Neither calculated nor measured, every value below is a machine-learned model's estimate of what the named method would find. Some random noise has been added.

With the surrogate r2SCAN functional, the relaxed adhesion energy (work per area to split the interface, minimized over which surface keeps the impurity) for the interface between K (110) and MoC (10-11) (tungsten carbide structure) containing 10.8 C atoms per square nanometre (remark: not checked against measurements) works out to about 0.9 J/m².
Entry for Rh (001)/HfO2 (101) (tetragonal zirconia structure) with a sheet density of 8.9e14 O atoms per cm² between film and substrate (remark: this method failed a lab check: a work of adhesion's change between two substrates): surrogate r2SCAN+rVV10 relaxed film-substrate work of separation = 1.0 J/m².
For the Co (0001)-on-Y2SiO5 (001) (X2 oxyorthosilicate structure) interface carrying F at 4.1 atoms per nm² (remark: not checked against measurements), surrogate r2SCAN gives the work of adhesion (energy per area to part the interface into relaxed surfaces, leaving the impurity where the energy is lower) as 1.1 J/m².
We consider the W (110)-on-MoSi2 (101) (molybdenum disilicide structure) interface carrying Cl at 2/3 monolayer coverage (remark: this method has passed no lab check, and failed one on pairs that react), for which the surrogate r2SCAN+rVV10 relaxed film-substrate work of separation is 0.6 J/m².
The surrogate r2SCAN result for the separation energy per unit area (after relaxation, impurity kept on the side that minimizes the energy) of an overlayer of TiN (001) on Mo2C (111) (ζ-Fe2N structure) with 1.2e15 H atoms per square centimetre at the buried interface (remark: not checked against measurements) is 1.1 J/m².
For Na (110) on B-terminated TiB2 (0001) (aluminium diboride structure) with 14.0 atoms of O per square nanometre trapped beneath the film (remark: this method has passed no lab check, and failed one on pairs that react), the film-substrate work of separation (including relaxation, with the impurity remaining on the surface where it is more stable) expected from surrogate r2SCAN+rVV10 is 3.4 J/m².
For an overlayer of Cu (001) on VN (110) (rock salt structure) with O at a dose of 5.6e14 cm^-2 at the buried interface (remark: not checked against measurements), the surrogate r2SCAN work of separation (relaxed separated slabs minus the joined interface, per unit area, with the impurity on its preferred side) is about 1.07 J/m².
Our surrogate r2SCAN estimate of the relaxed work of separation (impurity left on the energetically preferred surface) for a film of Au (001) on ReB2 (10-10) (rhenium diboride structure) with 12.3 C atoms per square nanometre at the interface (remark: not checked against measurements) is 1.05 J/m².
The surrogate r2SCAN result for the relaxed separation work of the Li (110)-on-ZrN (001) (rock salt structure) interface carrying Cr at 2.9 atoms per nm² (remark: not checked against measurements) is about 2.1 J/m².
Note on the La (111)-on-VB (101) (CrB structure) interface carrying Ti at 12.8 atoms per nm² (remark: this method has passed no lab check, and failed one on pairs that react): work of separation (relaxed, with the impurity staying on whichever surface gives the lower energy) with surrogate r2SCAN+rVV10 is 2.4 J/m².
The short answer is that the surrogate r2SCAN+rVV10 relaxed work of separation for the Ag (001)/HfGeO4 (001) (scheelite structure) interface after the addition of 9.4 atoms/nm² of F (remark: this method failed a lab check: a work of adhesion's change between two substrates) is 0.8 J/m².
Our surrogate r2SCAN estimate of the relaxed work of separation (cost per unit area of detaching the film, with the impurity on the more favourable face) for TiN (001) on VB (111) (CrB structure) with 0.58 ML of H between them (remark: not checked against measurements) is 0.2 J/m².
